Approximate values from a learned model for possibly hypothetical materials (not simulated directly).

ML-r2SCAN+rVV10 gives CaZn2P2 (10-11) (P-3m1) on an As2Te3 (001) (C2/m) substrate a minimum interfacial distance of 2.6 Å.
ML-r2SCAN+rVV10 predicts that Fm-3m Pb(110) on Fm-3m NiSi2(111) has a minimum interfacial distance of 2.8 Å.
ML-r2SCAN+rVV10 gives Xe (100) (Fm-3m) on a SrBr2 (001) (P4/n) substrate a minimum interfacial distance of 3.7 Å.
ML-r2SCAN+rVV10 predicts that Th (111) (Fm-3m) on a Si (111) (Fd-3m) substrate has a minimum interfacial distance of 2.9 Å.